Machine-learning estimates, not calculations

magnesium oxide MgO (space group Fm-3m, cubic), interstitial Co neighboring Li at the Mg position by ML-DFT-HSE06 -> binding energy (positive = bound) for Li<sub>Mg</sub> (q = -1) + Co<sub>i</sub> (q = +1) → (Li<sub>Mg</sub>–Co<sub>i</sub>) (q = 0) 0.84 eV
hafnium oxide HfO<sub>2</sub> (space group Pca2<sub>1</sub>, orthorhombic), Fe–vacancy pair moving on the Hf sublattice, polar orthorhombic, q = -4 by surrogate DFT-r2SCAN -> migration barrier 2.5 eV
zinc-blende GaAs (space group F-43m), C on As's site next to interstitial vanadium (V, which isn't a vacancy) by ML-DFT-HSE06 (remark: shallow levels aren't counted) -> (+/0) thermodynamic transition level above the valence band edge 0.76 eV
BAs (space group F-43m, cubic), interstitial H (H<sub>i</sub>) diffusion, zinc-blende, q = -1 by estimated DFT-r2SCAN -> migration barrier 1.11 eV